non-crystalline S0.49Ge0.19Te0.15Si0.09Sb0.08 by an ML model of a learned potential → ρ 3.32 g cm⁻³
non-crystalline Si0.78Y0.12La0.1Ox by an ML model of a learned potential → ρ 2.95 g cm⁻³
non-crystalline Te0.48Ge0.44Ga0.08 by an ML model of a learned potential → ρ 5.31 g cm⁻³
non-crystalline silicon yttrium oxynitride (Si0.85Y0.15O1.128N0.531) by an ML model of a learned potential → ρ 2.99 g cm⁻³
non-crystalline Ge0.46Te0.28Se0.18Si0.08 by an ML model of a learned potential → ρ 4.80 g cm⁻³
non-crystalline Se0.84Sb0.16 by an ML model of a learned potential → ρ 4.61 g cm⁻³
non-crystalline TiSiOx (Ti:Si = 69:31) by an ML model of a learned potential → ρ 3.46 g cm⁻³
non-crystalline silicon aluminum oxynitride (Si0.84Al0.16O1.213N0.472) by an ML model of a learned potential → ρ 2.57 g cm⁻³
non-crystalline tantalum silicon strontium oxynitride (Ta0.47Si0.28Sr0.25O1.493N0.328) by an ML model of a learned potential → ρ 5.63 g cm⁻³
amorphous Si96Ta4 oxynitride with 40% N by an ML model of a learned potential → ρ 2.91 g cm⁻³
non-crystalline Ta0.67Sr0.33Ox by an ML model of a learned potential → ρ 6.09 g cm⁻³
amorphous Ge21Si6Sb8Se65 by an ML model of a learned potential → ρ 4.06 g cm⁻³
non-crystalline lanthanum silicon aluminum oxynitride (La0.53Si0.37Al0.1O1.045N0.427) by an ML model of a learned potential → ρ 4.97 g cm⁻³
non-crystalline Si0.82Y0.09Ta0.09Ox by an ML model of a learned potential → ρ 2.86 g cm⁻³
amorphous La81Si14Ti5 oxynitride with 16% N by an ML model of a learned potential → ρ 5.64 g cm⁻³
non-crystalline Si0.86Mg0.09Y0.05Ox by an ML model of a learned potential → ρ 2.36 g cm⁻³
non-crystalline silicon yttrium aluminum oxynitride (Si0.73Y0.22Al0.05O1.288N0.385) by an ML model of a learned potential → ρ 3.16 g cm⁻³
non-crystalline As0.59Se0.32Sb0.09 by an ML model of a learned potential → ρ 4.61 g cm⁻³
amorphous As31Ga57Te12 by an ML model of a learned potential → ρ 4.95 g cm⁻³
non-crystalline As0.39S0.32Se0.17Si0.12 by an ML model of a learned potential → ρ 3.15 g cm⁻³
amorphous La60Si31Ti9 oxynitride with 14% N by an ML model of a learned potential → ρ 5.17 g cm⁻³
amorphous Si56Mg44 oxynitride with 6% N by an ML model of a learned potential → ρ 2.61 g cm⁻³
non-crystalline Te0.83Si0.17 by an ML model of a learned potential → ρ 5.03 g cm⁻³
amorphous Al59Sb41 oxynitride with 5% N by an ML model of a learned potential → ρ 4.02 g cm⁻³
non-crystalline Se0.68Si0.32 by an ML model of a learned potential → ρ 3.03 g cm⁻³
amorphous Si34Ge66 by an ML model of a learned potential → ρ 4.46 g cm⁻³
amorphous As23Si16Ga22Te19S20 by an ML model of a learned potential → ρ 4.08 g cm⁻³
non-crystalline Sc0.58Si0.24Mg0.18Ox by an ML model of a learned potential → ρ 3.38 g cm⁻³
non-crystalline Te0.38Se0.38Sb0.24 by an ML model of a learned potential → ρ 5.50 g cm⁻³
amorphous Si88Al9La3 oxynitride with 32% N by an ML model of a learned potential → ρ 2.73 g cm⁻³
non-crystalline Ta0.85Al0.15Ox by an ML model of a learned potential → ρ 6.03 g cm⁻³
non-crystalline silicon aluminum oxynitride (Si0.65Al0.35O1.35N0.317) by an ML model of a learned potential → ρ 2.58 g cm⁻³